Estimates from a network trained on simulations for possibly hypothetical materials (not simulated directly):

Gallium substituting for bismuth in Ta3Bi7O18 [P1, triclinic] (under the most favorable growth conditions for the defect) was studied in ML-r2SCAN with HSE06 band edges (remark: further charges may be stable), where its defect formation energy of the +1 charge state for E_F at the valence band edge equals 0.8 eV. Within ML-r2SCAN with HSE06 band edges, a germanium vacancy defect in Y2GeO5 [Cmc21, orthorhombic] (under the most favorable growth conditions for the defect) (remark: further charges may be stable) is found to have a defect formation energy of the +1 charge state for E_F at the valence band edge of 3.5 eV. Within ML-r2SCAN with HSE06 band edges, Ba on Ag's site in AgBa2GaS4 [Pmn21] (in the growth that favours it most) (remark: further charges may be stable) is found to have a defect formation energy of the +1 charge state for E_F at the valence band edge of 0.0 eV. Hafnium substituting for scandium in ScBO3 [R-3c, rhombohedral] (under the most favorable growth conditions for the defect) was studied in ML-r2SCAN with HSE06 band edges (remark: further charges may be stable), where its defect formation energy of the +1 charge state for E_F at the valence band edge equals -3.9 eV. Molybdenum substituting for vanadium in V3LaO9 [P21/m, monoclinic] (under the most favorable growth conditions for the defect) was studied in ML-r2SCAN with HSE06 band edges (remark: further charges may be stable), where its defect formation energy of the +1 charge state for E_F at the valence band edge equals -2.4 eV. Sulfur substituting for nitrogen in BN [P63mc, hexagonal] (under the most favorable growth conditions for the defect) was studied in ML-r2SCAN with HSE06 band edges (remark: further charges may be stable), where its defect formation energy of the +1 charge state for E_F at the valence band edge equals 1.6 eV. Phosphorus substituting for silicon in Al4SiC4 [P63mc, hexagonal] (under the most favorable growth conditions for the defect) was studied in ML-r2SCAN with HSE06 band edges (remark: further charges may be stable), where its defect formation energy of the +1 charge state for E_F at the valence band edge equals 0.4 eV. Within ML-r2SCAN with HSE06 band edges, tellurium substituting for nitrogen in ScN [Fm-3m, cubic] (under the most favorable growth conditions for the defect) (remark: further charges may be stable) is found to have a defect formation energy of the +1 charge state for E_F at the valence band edge of 3.4 eV. Within ML-r2SCAN with HSE06 band edges, interstitial H in Y4GeO8 [Pnma] (in the growth that favours it most) (remark: further charges may be stable) is found to have a defect formation energy of the +1 charge state for E_F at the valence band edge of -1.7 eV. Al on Hf's site in Ca2HfO4 [Pbam] (in the growth that favours it most) was studied in ML-r2SCAN with HSE06 band edges (remark: further charges may be stable), where its defect formation energy of the +1 charge state for E_F at the valence band edge equals 1.7 eV. Fluorine substituting for sulfur in Na2S [Fm-3m, cubic] (under the most favorable growth conditions for the defect) was studied in ML-r2SCAN with HSE06 band edges (remark: further charges may be stable), where its defect formation energy of the +1 charge state for E_F at the valence band edge equals -1.6 eV. Within ML-r2SCAN with HSE06 band edges, silver substituting for mercury in ZnCdHg2S4 [I-42m, tetragonal] (under the most favorable growth conditions for the defect) (remark: further charges may be stable) is found to have a defect formation energy of the +1 charge state for E_F at the valence band edge of 0.8 eV. The hydrogen interstitial in SnCu4P10 [R3m, rhombohedral] (under the most favorable growth conditions for the defect) was studied in ML-r2SCAN with HSE06 band edges (remark: further charges may be stable), where its defect formation energy of the +1 charge state for E_F at the valence band edge equals 0.7 eV. Europium substituting for zinc in spinel Al2ZnS4 (under the most favorable growth conditions for the defect) was studied in ML-r2SCAN with HSE06 band edges (remark: further charges may be stable), where its defect formation energy of the +1 charge state for E_F at the valence band edge equals 1.1 eV. Aluminum substituting for scandium in In3ScN4 [Cm, monoclinic] (under the most favorable growth conditions for the defect) was studied in ML-r2SCAN with HSE06 band edges (remark: further charges may be stable), where its defect formation energy of the +1 charge state for E_F at the valence band edge equals -0.2 eV. The hydrogen interstitial in HoKSiS4 [P212121, orthorhombic] (under the most favorable growth conditions for the defect) was studied in ML-r2SCAN+rVV10 with HSE06 band edges (remark: further charges may be stable), where its defect formation energy of the +1 charge state for E_F at the valence band edge equals -0.3 eV. Within ML-r2SCAN with HSE06 band edges, praseodymium substituting for zinc in ZnSiP2 [I-42d, tetragonal] (under the most favorable growth conditions for the defect) (remark: further charges may be stable) is found to have a defect formation energy of the +1 charge state for E_F at the valence band edge of 1.7 eV. Within ML-r2SCAN with HSE06 band edges, the hydrogen interstitial in tetragonal PtS (under the most favorable growth conditions for the defect) (remark: further charges may be stable) is found to have a defect formation energy of the +1 charge state for E_F at the valence band edge of 0.1 eV. Within ML-r2SCAN+rVV10 with HSE06 band edges, cobalt substituting for niobium in VNbBa6Te8 [P-42m, tetragonal] (under the most favorable growth conditions for the defect) (remark: further charges may be stable) is found to have a defect formation energy of the +1 charge state for E_F at the valence band edge of 1.0 eV. Nitrogen substituting for selenium in Mg4Se3S [Pmn21, orthorhombic] (under the most favorable growth conditions for the defect) was studied in ML-r2SCAN+rVV10 with HSE06 band edges (remark: further charges may be stable), where its defect formation energy of the +1 charge state for E_F at the valence band edge equals 2.5 eV. P on Si's site in ZnGa2SiAs4 [I-42m] (in the growth that favours it most) was studied in ML-r2SCAN with HSE06 band edges (remark: further charges may be stable), where its defect formation energy of the +1 charge state for E_F at the valence band edge equals 0.3 eV. Within ML-r2SCAN with HSE06 band edges, silicon substituting for gallium in GaLaO3 [Pnma, orthorhombic] (under the most favorable growth conditions for the defect) (remark: further charges may be stable) is found to have a defect formation energy of the +1 charge state for E_F at the valence band edge of -2.1 eV. Within ML-r2SCAN+rVV10 with HSE06 band edges, selenium substituting for antimony in K3Sb [Fm-3m, cubic] (under the most favorable growth conditions for the defect) (remark: further charges may be stable) is found to have a defect formation energy of the +1 charge state for E_F at the valence band edge of -0.6 eV. Within ML-r2SCAN with HSE06 band edges, the hydrogen interstitial in SrLi4P2 [R-3m, rhombohedral] (under the most favorable growth conditions for the defect) (remark: further charges may be stable) is found to have a defect formation energy of the +1 charge state for E_F at the valence band edge of 0.5 eV.